Estimated by a model fitted to DFT

Task: estimate the surrogate r²SCAN+rVV10 result for Pm-3m Cu3Au(111) on Fm-3m NbC(100).
Answer: separation work 2.1 J/m²

Q: What does surrogate r²SCAN+rVV10 give for P63/mmc VP(10-10) on Pnma Cr3C(010)?
A: The separation work is 4.6 J/m².

Task: estimate the surrogate r²SCAN+rVV10 result for hexagonal tantalum disulfide (0001) on a cubic Mo$_3$Ga(111) substrate.
Answer: separation work 2.4 J/m²

Q: What does surrogate r²SCAN+rVV10 give for tetragonal diplatinum silicide (100) on a hexagonal dysprosium(0001) substrate?
A: The separation work is 4.2 J/m².

Task: estimate the surrogate r²SCAN+rVV10 result for P-43n Ag3PO4(110) on F-43m ScNiBi(110).
Answer: separation work 2 J/m²

Q: What does surrogate r²SCAN+rVV10 give for cubic LaPt$_2$(111) on a rhombohedral Ca$_2$Pt$_3$O$_8$(0001) substrate (remark: this method failed a lab check: work of separation)?
A: The separation work is 2.5 J/m².

Task: estimate the surrogate r²SCAN+rVV10 result for cubic cobalt aluminide (110) on a cubic SrMg(110) substrate.
Answer: separation work 2.1 J/m²

Task: estimate the surrogate r²SCAN+rVV10 result for Pm-3m CuAu3(111) on P4/nmm LaCuOS(001) (remark: this method failed a lab check: work of separation).
Answer: separation work 1.5 J/m²

Task: estimate the surrogate r²SCAN+rVV10 result for cubic antiperovskite K$_3$OI(110) on a rhombohedral RbHoO$_2$(10$\bar{1}$4) substrate.
Answer: separation work 0.3 J/m²

Task: estimate the surrogate r²SCAN+rVV10 result for Pnma Cr3C(010) on Pnma NiGe(011).
Answer: separation work 4 J/m²

Task: estimate the surrogate r²SCAN+rVV10 result for rhombohedral KPrO$_2$(10$\bar{1}$4) on a bixbyite lutetium oxide (100) substrate.
Answer: separation work 1.2 J/m²

Q: What does surrogate r²SCAN+rVV10 give for tetragonal Ti$_5$Si$_4$(100) on a rhombohedral strontium nitride iodide (0001) substrate (remark: this method failed a lab check: work of separation)?
A: The separation work is 0.8 J/m².

Task: estimate the surrogate r²SCAN+rVV10 result for P63/mmc C(0001) on I41/amd Mo2N(101).
Answer: separation work 1.4 J/m²

Q: What does surrogate r²SCAN+rVV10 give for tetragonal titanium aluminide (110) on an orthorhombic copper diselenide (101) substrate?
A: The separation work is 2.8 J/m².

Q: What does surrogate r²SCAN+rVV10 give for hexagonal LiPd(10$\bar{1}$0) on a cubic germanium(100) substrate (remark: this method failed a lab check: work of separation)?
A: The separation work is 3.1 J/m².

Q: What does surrogate r²SCAN+rVV10 give for hexagonal Hf$_5$Ge$_3$(10$\bar{1}$0) on a tetragonal strontium orthotitanate (001) substrate (remark: this method failed a lab check: work of separation)?
A: The separation work is 2 J/m².

Q: What does surrogate r²SCAN+rVV10 give for Ce(001) on Al-ended AlB2(0001) (aluminium diboride structure) (remark: this method has passed no lab check, and failed one on pairs that react)?
A: The ideal work of separation (W$_{sep}$) is 2.3 J/m².

Q: What does surrogate r²SCAN+rVV10 give for Cmcm YSi(111) on P-421c Pd4Se(110)?
A: The separation work is 3.7 J/m².

Task: estimate the surrogate r²SCAN+rVV10 result for rhombohedral nickel(II) sulfide (10$\bar{1}$1) on a cubic barium stannate (100) substrate (remark: this method failed a lab check: work of separation).
Answer: separation work 1 J/m²

Task: estimate the surrogate r²SCAN+rVV10 result for the lithium(110)/Mo-ended dimolybdenum boride (001) interface (remark: this method has passed no lab check, and failed one on pairs that react).
Answer: ideal work of separation (W$_{sep}$) 2.2 J/m²

Task: estimate the surrogate r²SCAN+rVV10 result for cubic titanium carbide (100) on a cubic cadmium sulfide (100) substrate (remark: this method failed a lab check: work of separation).
Answer: separation work 0.8 J/m²

Q: What does surrogate r²SCAN+rVV10 give for hexagonal ruthenium(0001) on a body-centered cubic tantalum(100) substrate?
A: The separation work is 5.4 J/m².

Q: What does surrogate r²SCAN+rVV10 give for cubic SrPd$_2$(100) on a tetragonal iron platinum (100) substrate?
A: The separation work is 2.9 J/m².

Q: What does surrogate r²SCAN+rVV10 give for the platinum(111)/lanthanum indate (010) interface (remark: this method failed a lab check: a work of adhesion's change between two substrates)?
A: The ideal work of separation (W$_{sep}$) is 2 J/m².